Estimates from a network trained on simulations for known or invented materials (not simulated directly).

We ran ML-r2SCAN meta-GGA on FeGaAl2O6 (R3) and found that its predicted E_gap is 1.84 eV.
We ran ML-r2SCAN with HSE06's shift on glassy Al₂O₃–SiO₂–Y₂O₃ (29.8 mol% Al₂O₃, 58.2 mol% SiO₂, 12.1 mol% Y₂O₃) (remark: a learned potential made the glass; this method failed a lab check) and found that its predicted Tauc bandgap Eg is 6.38 eV.
When amorphous Sb0.6Zr0.4O1.67N0.42 on 4H-SiC is calculated with ML-r2SCAN with hybrid band edges (remark: a learned potential made the glass; this method failed a lab check), the conduction band offset ΔEc (positive if lower in 4H-SiC) is -0.17 eV.
We ran ML-r2SCAN+U on tetragonal O₁₀Sr₄V₃ (No. 139) (remark: without LO-TO splitting) and found that its top zone-centre optical mode is 682 cm^-1.
When hexagonal MgBr₂(0001) with a monoclinic HfS₃(001) overlayer is calculated with ML-r2SCAN+rVV10 with HSE06 band edges, the valence band offset ΔEv (positive if lower in MgBr₂) is 1.31 eV.
We ran ML-HSE06 hybrid DFT on the (110) surface of Pb4HfTi3O12 (I4mm) (from the bulk band edges) and found that its ionization potential (IP) is 5.81 eV.
We ran ML-r2SCAN+rVV10 with HSE06 band edges on 1L arsenene/Bi(011̄2) (remark: this method failed a lab check) and found that its n-type Schottky barrier height is 0.70 eV.
When cubic RuSi (ruthenium monosilicide) (No. 198) is calculated with ML-r2SCAN+rVV10, the modulus of rigidity is 115 GPa.
When amorphous Nb52Ti24Te13Ta11 oxide is calculated with ML-r2SCAN+rVV10 (remark: a learned potential made the glass), the tensile modulus is 77 GPa.
We ran ML-HSE06+SOC on the In₀.₅₆₂₅Ga₀.₄₃₇₅As₀.₈₁₂₅Sb₀.₁₈₇₅/ZnMgSe (Zn content 31.25%) interface, strained to InP (110) (remark: this method failed a lab check) and found that its conduction band offset ΔEc (positive if lower in In₀.₅₆₂₅Ga₀.₄₃₇₅As₀.₈₁₂₅Sb₀.₁₈₇₅) is 0.72 eV.
When monoclinic Hg₂Rb₂S₂Te (No. 5) is calculated with ML-r2SCAN+rVV10, the K0 is 17.8 GPa.
We ran ML-r2SCAN+rVV10 with HSE06 band edges on the point defect Ho_Cd in tetragonal Ag₂CdSe₄Sn (No. 82) (in the growth that favours it most) (remark: further charges may be stable) and found that its energy of defect formation with the Fermi level at the gap centre is 1.00 eV.
We ran ML-r2SCAN meta-GGA on technetium in copper at 450 K and found that its free energy of solute segregation to grain boundaries is -0.30 eV.
We ran ML-HSE06+SOC on Hg0.5625Cd0.4375Te/CdTe on InP(110) (remark: this method failed a lab check) and found that its valence band offset ΔEv (positive if lower in CdTe) is 0.31 eV.
When Ca3TiGe3 (C2/m) is calculated with ML-r2SCAN meta-GGA, the predicted E_gap is 0.00 eV.
When CuRhSe2 (R-3m) is calculated with ML-r2SCAN meta-GGA, the static εr is 14.2.
When BeTe(001) contacted by LuSi is calculated with ML-r2SCAN with HSE06 band edges (remark: this method failed a lab check), the n-type Schottky barrier height is 1.41 eV.
When the point defect Sb_Ge in tetragonal As₄Cd₂GeSi (No. 82) is calculated with ML-r2SCAN+rVV10 with HSE06 band edges (remark: further charges may be stable), the trap level Et − Ev (0/+) is 0.99 eV.
We ran ML-HSE06 hybrid DFT on glassy SiO₂–Ta₂O₅–Al₂O₃ (52.9 mol% SiO₂, 25 mol% Ta₂O₅, 22.1 mol% Al₂O₃) (remark: a learned potential made the glass) and found that its predicted band gap including tail states is 4.91 eV.
When a cubic HfRu(110) contact to cubic Mg₃P₂(110) is calculated with ML-r2SCAN+rVV10 with HSE06 band edges (remark: this method failed a lab check), the n-type Schottky barrier height is 0.19 eV.
We ran ML-r2SCAN with HSE06 band edges on the point defect V_Ga in cubic F₆Fr₂GaRb (No. 225) (in the growth that favours it most) (remark: further charges may be stable) and found that its energy of defect formation with the Fermi level at the gap centre is 1.29 eV.
When VIrTe₄ in bilayer form is calculated with ML-r2SCAN+rVV10 (remark: this method failed a lab check), the separation work is 0.413 J/m².
We ran ML-r2SCAN meta-GGA on glassy Ta₁₄Hf₁₂N₁₃H₆₁ (at.%, 2.273 g/cm3) (remark: a learned potential made the glass) and found that its εs is 15.4.
We ran ML-r2SCAN+rVV10 with HSE06 band edges on a cubic ZrN(100) contact to cubic GaSb(111)A, fit 3 (remark: this method failed a lab check) and found that its n-type Schottky barrier height is 0.61 eV.
When Ta(110) deposited on B₂O₃(011̄1) is calculated with ML-r2SCAN+rVV10 with HSE06 band edges, the n-type Schottky barrier height is 3.28 eV.
When triclinic Hg₈Mg₄SeTe₁₅Zn₄ (No. 1) is calculated with ML-HSEsol, the predicted E_gap is 1.21 eV.
When tetragonal AsK₂PZn₂ (No. 119) is calculated with ML-r2SCAN+rVV10, the modulus of rigidity is 26.8 GPa.
We ran an ML model of the study of a defect (r2SCAN, against HSE06's band edges) on the point defect Hᵢ in monoclinic BeCu₂S₃SnTe (No. 8) (remark: further charges may be stable) and found that its formation energy of the defect with the Fermi level at mid-gap, under growth conditions that favour it is 1.60 eV.
When tetragonal Hf₂NTaTi(100) (No. 123) is calculated with ML-r2SCAN meta-GGA, the γ_surf is 2.08 J/m².
We ran ML-r2SCAN meta-GGA on a single Hf ↔ Ni site swap in orthorhombic HfNiS₃ (No. 62) (charge: 0) and found that its antisite pair formation energy (nearby sites) is 2.05 eV.
When monoclinic Bi₁₅NdS₂₄ (No. 6) is calculated with ML-DD-r2SCANH with spin-orbit coupling (remark: 4f levels left out), the predicted E_gap is 1.38 eV.